These calculated values have been blurred a little, so none is exact

approximate HSE06 run on diamond cubic Si in Fd-3m, B on a lattice site next to Sb on a lattice site finished: pair binding energy (energy released on pairing) for (B_{Si}–Sb_{Si}) (q = 0) from B_{Si} (q = -1) + Sb_{Si} (q = +1) = 0.29 eV
approximate HSE06 run on α-quartz SiO2 in P3221, Mg on Si's site next to N on O's site (remark: Mg_Si–N_O(-3) may not be converged; Mg_Si–N_O can rearrange into a lower defect) finished: pair binding energy (energy released on pairing) for (Mg_{Si}–N_{O}) (q = -3) from Mg_{Si} (q = -2) + N_{O} (q = -1) = -2.31 eV
approximate HSE06 run on diamond-cubic Ge in Fd-3m, As on Ge's site next to S on Ge's site finished: pair binding energy (energy released on pairing) for neutral pair from neutral constituents = 1.35 eV
approximate HSE06 run on polar orthorhombic HfO2 in Pca2_1, C substituting for O next to Ti substituting for Hf (remark: the host may rearrange around C_O–Ti_Hf(+6); C_O–Ti_Hf(+6) may not be converged; the host may rearrange around C_O(+6); C_O(+6) may not be converged) finished: pair binding energy (energy released on pairing) for (C_{O}–Ti_{Hf}) (q = +6) from C_{O} (q = +6) + Ti_{Hf} (q = 0) = 0.58 eV
approximate HSE06 run on diamond (C), Al on a lattice site next to H at an interstitial site finished: pair binding energy (energy released on pairing) for neutral pair from neutral constituents = 3.32 eV
approximate HSE06 run on hexagonal La2O3 in P-3m1, Si on La's site next to Zr on La's site finished: pair binding energy (energy released on pairing) for (Si_{La}–Zr_{La}) (q = +2) from Si_{La} (q = +1) + Zr_{La} (q = +1) = 0.23 eV
approximate HSE06 run on wurtzite AlN in P63mc, C on N's site next to Si on Al's site finished: pair binding energy (energy released on pairing) for (C_{N}–Si_{Al}) (q = +1) from C_{N} (q = 0) + Si_{Al} (q = +1) = 0.57 eV
approximate HSE06 run on wurtzite GaN, Sn substituting for Ga next to a vacant N site finished: pair binding energy (energy released on pairing) for neutral pair from neutral constituents = 1.47 eV
approximate HSE06 run on rutile SnO2 in P42/mnm, Ga on Sn's site next to Zn on Sn's site finished: pair binding energy (energy released on pairing) for Fermi level at the conduction band minimum = -0.87 eV
approximate HSE06 run on monoclinic ZrO2 in P2_1/c, Mg substituting for Zr next to Mg substituting for Zr (remark: the host may rearrange around Mg_Zr–Mg_Zr(0)) finished: pair binding energy (energy released on pairing) for (Mg_{Zr}–Mg_{Zr}) (q = 0) from Mg_{Zr} (q = 0) + Mg_{Zr} (q = 0) = 0.97 eV
approximate HSE06 run on 4H-SiC in P63mc, Mg on Si's site next to Mg on Si's site (remark: Mg_Si–Mg_Si can rearrange into a lower defect) finished: pair binding energy (energy released on pairing) for (Mg_{Si}–Mg_{Si}) (q = -2) from Mg_{Si} (q = -1) + Mg_{Si} (q = -1) = 0.19 eV
approximate HSE06 run on cubic GaSb, Be substituting for Ga next to Te substituting for Sb finished: pair binding energy (energy released on pairing) for neutral pair from neutral constituents = 1.22 eV
approximate HSE06 run on anatase (TiO2), H at an interstitial site next to H at an interstitial site finished: pair binding energy (energy released on pairing) for (H_{i}–H_{i}) (q = +2) from H_{i} (q = +1) + H_{i} (q = +1) = -0.27 eV
approximate HSE06 run on alpha-Al2O3 in R-3c, Si on Al's site next to Zr on Al's site (remark: some electrons of Si_Al–Zr_Al(-3) may be the host's own; some electrons of Si_Al(-2) may be the host's own) finished: pair binding energy (energy released on pairing) for (Si_{Al}–Zr_{Al}) (q = -3) from Si_{Al} (q = -2) + Zr_{Al} (q = -1) = 1.45 eV
approximate HSE06 run on sinoite (Si2N2O), N-on-O antisite next to an O-on-N antisite (remark: some electrons of O_N(-3) may be the host's own) finished: pair binding energy (energy released on pairing) for Fermi level at the conduction band minimum = -1 eV
approximate HSE06 run on 2H-MoS2, N substituting for S next to O substituting for S (remark: N_S–O_S(0) has its parts in two layers) finished: pair binding energy (energy released on pairing) for Fermi level at the valence band maximum = -0.24 eV